ML-DFT (r2SCAN) gives As$_{4}$Ni$_{3}$Y (Pm) a plasma frequency of 3.69 eV.
an ML model of a dielectric-dependent hybrid+SOC gives the interface of Ba$_{x}$Ca$_{1-x}$ZrO$_{3}$ (x = 0.5) with La$_{0.5}$Bi$_{0.5}$In$_{0.5}$Y$_{0.5}$O$_{3}$, pseudomorphic on SrHf$_{0.75}$Ti$_{0.25}$O$_{3}$(001) (remark: this method failed a lab check) a hole barrier from the first layer into the second of -1.31 eV.
ML-r²SCAN+rVV10 predicts that a MgP$_{2}$(103) slab (Immm) has a work function of 4.41 eV.
ML-DFT (r2SCAN) gives V2GeC (P63/mmc) (remark: without LO-TO splitting) a highest zone-center phonon of 678 cm⁻¹.
ML-DFT (r2SCAN) gives O$_{6}$Sc$_{2}$W (C2/c) a shear modulus of 67 GPa.
ML-DD-RSH-CAM predicts that a missing tellurium atom in Cu$_{8}$Se$_{8}$SrTe$_{3}$Zr$_{3}$ (P1) (remark: further charges may be stable) has a transition level above valence band (+1/0) of 0.93 eV.
ML-HSE06 with spin-orbit coupling predicts that La2Zn3Si5P12 (C2/c) has an estimated band gap of 1.06 eV.
ML-hybrid DFT (HSE06) gives BeF$_{8}$KLi (P6$_{3}$mc) an estimated band gap of 3.77 eV.
ML-DFT-PBEsol gives BaLa$_{2}$N$_{4}$O$_{8}$Ta$_{2}$ (P1) a formation energy of -2.41 eV per atom.
ML-DFT (r2SCAN) gives Cu with Rh in solid solution (550 K) a free energy of segregation to grain boundaries of -0.13 eV.
ML-r²SCAN with HSE06 band edges gives Ge on P's site in RuSi4P4 (P1) (remark: further charges may be stable) a transition level above valence band (0/-1) of 0.65 eV.
ML-r²SCAN+rVV10 predicts that the Pm_Tm + Tm_Pm antisite pair in La$_{4}$PmS$_{8}$Tm$_{3}$ (R$\bar{3}$m) (charge: 0) has an energy to exchange two nearby atoms of -0.04 eV.